# Predictions of a model fitted to DFT for possibly hypothetical materials (not simulated directly)

CaTbY2S4 (P2/m) by ML-r2SCAN -> plasma frequency 5.02 eV
CaFeIn intermetallic (No. 99) by ML-r2SCAN -> plasma frequency 3.49 eV
ErPd₂Al intermetallic (No. 62) by ML-r2SCAN -> plasma frequency 3.57 eV
Fe₂Pd₆Au intermetallic (No. 12) by ML-r2SCAN -> plasma frequency 4.86 eV
SrSn₄Si₄ (strontium tin silicide) (No. 87) by ML-r2SCAN -> plasma frequency 3.26 eV
Hf4Mn2Cu3Rh3 (P2) by ML-r2SCAN -> plasma frequency 2.48 eV
La₅Ir₂Au intermetallic (No. 140) by ML-r2SCAN -> plasma frequency 2.31 eV
Ti4CAs2 (Pbam) by ML-r2SCAN -> plasma frequency 2.38 eV
AuCuSbTe (No. 166) by ML-r2SCAN -> plasma frequency 4.85 eV
Ir₄S₃Zr₄ (No. 12) by ML-r2SCAN -> plasma frequency 2.69 eV
ordered LaSb₀.₈P₀.₂ (No. 139) by ML-r²SCAN+rVV10 -> plasma frequency 0.82 eV
YRhIn intermetallic (No. 62) by ML-r2SCAN -> plasma energy in r2SCAN 3.63 eV
Be₈AlCuMo₂ intermetallic (No. 21) by ML-r2SCAN -> plasma frequency 3.66 eV
Ta10Ge8Rh9 (P4/mmm) by ML-r2SCAN -> plasma frequency 2.73 eV
Sr₄ZnIr₃O₁₂ (strontium zinc iridium oxide) (No. 2) by ML-r2SCAN -> plasma frequency 1.01 eV
Ag₁₀Ba₈Ca₁₂Ta₃W₂ (No. 36) by ML-r2SCAN -> plasma frequency 1.42 eV